| compound | space group | case | method | remark | result |
|---|---|---|---|---|---|
| Pm-3m ScF3 (110)/Immm CsO (011) | - | - | ML-r2SCAN+rVV10 | this method failed a lab check | interface separation energy 0.29 J/m2 |
| ordered Mg0.125Cd0.875Te | F-43m | In_Cd | ML-r2SCAN+rVV10 with HSE06 band edges | further charges may be stable | (+/0) donor level above the valence band 1.74 eV |
| CrP2/ZnO (0001) | - | - | ML-r²SCAN | - | interfacial energy 1.13 J/m2 |
| VO2F | P1 | - | ML-r²SCAN | - | conduction-band effective mass 2.24 m0 |